Properties predicted by machine learning (not calculations):

Al3CdSb5 (P312, No. 149) by ML-r2SCAN+rVV10 → predicted bandgap 0.53 eV
Cd2ScNa5F12 (I-4, No. 82) by ML-r²SCAN → predicted bandgap 5.56 eV
ErAu/GaP(001) metal-semiconductor junction by ML-r²SCAN → interfacial energy -0.27 J/m²
Sb(0001) on a PbWO4(101) substrate by ML-r2SCAN+rVV10 (remark: this method failed a lab check) → interfacial work of separation 0.25 J/m²
Sn(100) on ZrO2(111) (baddeleyite structure) by ML-r2SCAN+rVV10 with HSE06 band edges → n-type Schottky barrier height 1.23 eV
Al2Pt4MgLa (R-3m, No. 166) by ML-r²SCAN → E_form -1.07 eV per atom
LaScO3/SrZr0.5Sn0.5O3 on GdScO3(001) by an ML model of a dielectric-dependent hybrid + spin-orbit coupling (remark: this method failed a lab check) → valence band offset Ev(LaScO3) − Ev(SrZr0.5Sn0.5O3) 0.78 eV
In0.5Ga0.5Sb/In0.5Al0.5Sb heterostructure, (001) orientation, at the in-plane lattice constant of In0.25Al0.75Sb by ML-HSE06 + spin-orbit coupling (remark: this method failed a lab check) → conduction band offset Ec(In0.5Al0.5Sb) − Ec(In0.5Ga0.5Sb) 0.58 eV
ML phosphorene on a Pd(110) electrode by ML-r2SCAN+rVV10 → unrelaxed W_sep 3.29 J/m²
Sn(101)/Cu2CdGeS4(010) stack, fit 2 by ML-r2SCAN+rVV10 (remark: this method failed a lab check) → interfacial work of separation 0.52 J/m²
AlHf4N5 (I4/mmm, No. 139), neutral vacant N site, nitrogen-rich environment by ML-r²SCAN → ΔEf 2.85 eV
monolayer WSi2N4 on Ag(111) by ML-r2SCAN+rVV10 → unrelaxed W_sep 0.45 J/m²
Sc3Si5 (Fdd2, No. 43) by ML-r²SCAN → electron-phonon resistivity at 300 K 42.5 μΩ-cm
CoSrO2 (P21/m, No. 11) by ML-r2SCAN+U and HSE06 → high-frequency dielectric constant 3.96
Zn0.6875Cd0.3125Se/Hg0.125Zn0.875Se heterostructure, (001) orientation, at the in-plane lattice constant of GaAs by ML-HSE06 + spin-orbit coupling (remark: this method failed a lab check) → conduction band offset Ec(Hg0.125Zn0.875Se) − Ec(Zn0.6875Cd0.3125Se) 0.01 eV
melt-quenched amorphous Ga26Ge39Si12Te23 (at.%) by ML-r2SCAN+D3 (remark: a learned potential made the glass) → energy of formation -0.11 eV per atom
amorphous Si50Y44Al6 oxynitride with 50% N by ML-r²SCAN (remark: a learned potential made the glass) → static dielectric constant 13.7
Nb4C3 (100) surface (Pm-3m, No. 221) by ML-r²SCAN → surface energy 1.83 J/m²
Pd2SrBa3O6F4 (P-1, No. 2), F on the O site by ML-r2SCAN with HSE06 band edges (remark: further charges may be stable) → (0/+) level relative to the valence band maximum 1.33 eV
V3CO2 (103) surface (Immm, No. 71) by ML-r²SCAN → work function Φ 3.35 eV
Tb(0001) on top of KF(100), fit 2 by ML-r2SCAN+rVV10 with HSE06 band edges (remark: this method failed a lab check; 4f levels left out) → n-type Schottky barrier height 0.83 eV
P-3m1 HfS2(0001) on P21/c Sr2B2O5(001) by ML-r2SCAN+rVV10 with HSE06 band edges → valence band offset Ev(HfS2) − Ev(Sr2B2O5) -0.13 eV
BaGeIrO6 (P312) by ML-r²SCAN (remark: without LO-TO splitting) → highest Γ-point phonon frequency 716 cm-1
melt-quenched amorphous Si6C45O8H41 (at.%, 1.895 g/cc) by ML-r²SCAN (remark: a learned potential made the glass) → static dielectric constant 5.04
P4/mmm NbRu(111) on R-3m KNdTe2(10-14) by ML-r2SCAN+rVV10 with HSE06 band edges (remark: this method failed a lab check; 4f levels left out) → n-type Schottky barrier height 0.41 eV
HfRu(110)/HfMo2(111) stack by ML-r2SCAN+rVV10 (remark: this method failed a lab check) → interfacial work of separation 5.14 J/m²
melt-quenched amorphous (GeO2)0.565(SiO2)0.259(Ta2O5)0.112(Nb2O5)0.065 by ML-r2SCAN with HSE06's shift (remark: a learned potential made the glass; this method failed a lab check) → predicted Tauc gap energy ET 4.97 eV
monoclinic Ga2O3(100)/AlAs(110) stack, fit 2 by ML-r2SCAN+rVV10 (remark: this method failed a lab check) → interfacial work of separation 0.66 J/m²
GaCoB (Pnma, No. 62) by ML-r²SCAN → predicted bandgap 0.00 eV
a-Ni81Ta11P8 (at.%) by ML-r²SCAN (remark: a learned potential made the glass; the modulus is about 15% above a fully relaxed glass's) → Young's modulus E 131 GPa
KRbO (I4/mmm, No. 139), I at the O position by ML-r2SCAN+rVV10 with HSE06 band edges (remark: further charges may be stable) → (-/0) level relative to the valence band maximum 3.13 eV
Cr solute in Ni at 550 K by ML-r²SCAN → free energy change per solute atom on segregation from the bulk to grain boundaries -0.18 eV